Surrogate-model predictions

formula & space group & case & theory & remark & result \\
\hline
monoclinic ZrO2 & - & nearest-neighbor pair of an extra, interstitial Fe atom and a F atom at an interstitial site & estimated HSE06 & shallow levels aren't counted & +2/+1 charge-state transition energy above the VBM 1.86 eV \\
α-quartz SiO2 & - & N_O-Fe_i complex & surrogate HSE06 & shallow levels aren't counted & +2/+1 thermodynamic level (from VBM) 0.59 eV \\
4H-carborundum & - & pair made of a vanadium substitutional on Si and a K interstitial defect & ML-DFT-HSE06 & shallow levels aren't counted & trap level Et − Ev (1+/0) 1.46 eV \\
θ-Al2O3 & - & N on the O site paired with Nb substituting for Al & ML-HSE06 & shallow levels aren't counted & (0/-1) level measured from the valence band maximum 5.33 eV \\
hafnia (HfO$_2$) & #29 & vanadium in an interstitial position paired with a tantalum atom occupying a hafnium lattice site & ML-estimated hybrid DFT (HSE06) & shallow levels aren't counted & transition level above valence band (-6/-7) 6.05 eV \\